Estimates, from a fitted model

Columns: ML-estimated band-gap energy [electron volts]; ML-estimated formation enthalpy [eV/atom]; ML-estimated Debye temperature [K]; ML-estimated thermal conductivity [W/mK]
C2.6Mn0.4H4O4As4 2.25, -0.52, 221, 2.1
Na0.3Li0.7F 11.99, -3.15, 602, 7.0
tetragonal Pb0.67La0.22Ti0.8Hf0.2O3 [P4mm] 3.62, -2.87, 343, 1.4
La2NaNbO6 3.98, -3.27, 389, 2.0
Zn0.88Hg0.12Se 1.86, -0.77, 246, 2.3
As0.95P0.05 0.70, 0.01, 245, 4.0
CsGeBr0.45Cl2.55 3.25, -1.50, 154, 0.46
CdN2S2Si2 3.62, -0.89, 410, 4.9
RbSbTe2O7 3.80, -1.47, 257, 1.5
tetragonal BaCu0.81In1.19P2 [I4/mmm] 0.92, -0.69, 290, 2.2
AlGeLaO4 3.90, -3.01, 440, 2.3
Bi1.76Sb0.24Te2S 0.27, -0.21, 172, 0.75
Ag2CoO2S2Sr2 1.81, -1.56, 248, 1.5
orthorhombic SnSe0.5S0.5O4 [Pnma] 4.38, -1.50, 257, 2.3
Si0.7Ge0.3C 2.85, -0.21, 952, 130
AgBiS4Sn 1.12, -0.37, 210, 0.59
Cl5CoOsTl2 2.05, -0.85, 136, 0.62
HfO0.18Te1.82 0.35, -1.12, 171, 1.8
AgAs0.42Sb0.58O2 2.55, -0.99, 207, 0.71
CuH6N2F2 [Imma] 3.60, -0.79, 352, 1.7
BiOBr0.9I0.1 2.29, -1.16, 163, 0.9
Cs1.4Rb0.6Se 3.12, -1.32, 114, 0.68
As2MgMn2 1.32, -0.53, 300, 4.5
Cl4GdRb 5.78, -2.54, 187, 1.2
RbTaPbS4 1.71, -1.05, 168, 0.68
BaCa12N14Si3Ti 2.77, -1.32, 485, 2.4
B2Na4O6Sr 5.09, -2.51, 435, 1.7
C0.94O0.06 1.82, -0.05, 853, 67
CrCsSe2 1.34, -1.02, 216, 1.4
CdSe0.98S0.02 1.73, -0.73, 182, 5.3
K2CeCrS3O5 2.15, -2.13, 315, 1.9
Mo2O12PbV2 2.15, -2.03, 325, 1.7